At the ML-r²SCAN+rVV10 level, FePtSe4 (C2/m) shows a highest plasma frequency of 2.79 eV.